Surrogate-model predictions for materials that may not exist.

Q: What does ML-DFT-r2SCAN give for HfLa2O6Zn (#148)?
A: The average electron effective mass is 3.1 mₑ.